Task: estimate the ML-DFT-r2SCAN result for Au1 Ba1 Ga2 Ge1 (I4mm).
Answer: unscreened free-carrier plasma energy ħω_p 4.62 eV

Task: estimate the ML-DFT-r2SCAN result for SrPt4Hf (F-43m).
Answer: unscreened free-carrier plasma energy ħω_p 3.48 eV

Q: What does ML-DFT-r2SCAN give for Ag3 Ni2 Y10 Zn15 (P-3m1)?
A: The unscreened free-carrier plasma energy ħω_p is 2.77 eV.

Q: What does ML-DFT-r2SCAN give for Cu3 Mg1 (Pmm2)?
A: The unscreened free-carrier plasma energy ħω_p is 8.01 eV.

Task: estimate the ML-DFT-r2SCAN result for C1 Ni1 Ta1 (Pmmn).
Answer: unscreened free-carrier plasma energy ħω_p 4.07 eV

Q: What does ML-DFT-r2SCAN give for Ag2 Cu1 In4 La1 (R-3m)?
A: The unscreened free-carrier plasma energy ħω_p is 4.93 eV.

Task: estimate the ML-DFT-r2SCAN result for Ge6 Rh7 Yb4 (Im-3m).
Answer: unscreened free-carrier plasma energy ħω_p 2.21 eV

Q: What does ML-DFT-r2SCAN give for Sr2Zn3In4Ga (P-4m2)?
A: The unscreened free-carrier plasma energy ħω_p is 5.25 eV.

Q: What does ML-DFT-r2SCAN give for Ag3 Ga1 Sc6 Sn2 (Imma)?
A: The unscreened free-carrier plasma energy ħω_p is 2.49 eV.

Task: estimate the ML-DFT-r2SCAN result for B9 Ge2 Ni3 W10 (P31m).
Answer: unscreened free-carrier plasma energy ħω_p 3.05 eV

Q: What does ML-DFT-r2SCAN give for Ba1 Pd1 Pt1 (C2/m)?
A: The unscreened free-carrier plasma energy ħω_p is 2.34 eV.

Q: What does ML-DFT-r2SCAN give for Pt2 Y1 Zn5 (Immm)?
A: The unscreened free-carrier plasma energy ħω_p is 5.56 eV.

Q: What does ML-DFT-r2SCAN give for Ca6Mg3In2Ga5Au4 (Cmmm)?
A: The unscreened free-carrier plasma energy ħω_p is 3.63 eV.

Task: estimate the ML-DFT-r2SCAN result for Nb2 O1 Rb3 Ti3 (P4/mbm).
Answer: unscreened free-carrier plasma energy ħω_p 2.14 eV

Q: What does ML-DFT-r2SCAN give for Al1 Hf5 Sn3 (P63/mcm)?
A: The unscreened free-carrier plasma energy ħω_p is 2.88 eV.

Task: estimate the ML-DFT-r2SCAN result for Al3 Ir1 La2 Ni9 (I4/mmm).
Answer: unscreened free-carrier plasma energy ħω_p 2.81 eV

Q: What does ML-DFT-r2SCAN give for Ag2 Co1 In2 Pd2 Ti1 (P-4m2)?
A: The unscreened free-carrier plasma energy ħω_p is 3.36 eV.

Q: What does ML-DFT-r2SCAN give for VAu6Sn (P4/mmm)?
A: The unscreened free-carrier plasma energy ħω_p is 3.64 eV.

Q: What does ML-r²SCAN+rVV10 give for La6AsZn2Se3 (C2/m)?
A: The unscreened free-carrier plasma energy ħω_p is 2.07 eV.

Q: What does ML-DFT-r2SCAN give for As2 Ba1 Rh1 Ru1 (I-4m2)?
A: The unscreened free-carrier plasma energy ħω_p is 3.31 eV.

Q: What does ML-DFT-r2SCAN give for MnGeIr2 (I-4m2)?
A: The unscreened free-carrier plasma energy ħω_p is 3.40 eV.

Task: estimate the ML-DFT-r2SCAN result for As4 Cd5 S1 (P6/mmm).
Answer: unscreened free-carrier plasma energy ħω_p 2.08 eV

Task: estimate the ML-DFT-r2SCAN result for Ag3 Hf2 Pt2 (C2/m).
Answer: unscreened free-carrier plasma energy ħω_p 3.71 eV

Q: What does ML-DFT-r2SCAN give for Ag2 La3 Ni7 (R-3m)?
A: The unscreened free-carrier plasma energy ħω_p is 2.54 eV.